# Machine-learning estimates for known or invented materials (not calculations)

[ML-DFT-r2SCAN] crystalline ZrC on amorphous Al2O3 (remark: a learned potential made the glass; this method failed a lab check): effective work function = 4.3 eV
[ML-DFT-r2SCAN] Ni3Ru on amorphous SiO2 (remark: a learned potential made the glass; this method failed a lab check): effective work function = 4.3 eV
[ML-DFT-r2SCAN] amorphous zirconia–Al3Re interface (remark: a learned potential made the glass; this method failed a lab check): effective work function = 3.7 eV
[ML-DFT-r2SCAN] amorphous hafnium oxide–crystalline MoNbC2 interface (remark: a learned potential made the glass; this method failed a lab check): effective work function = 4.3 eV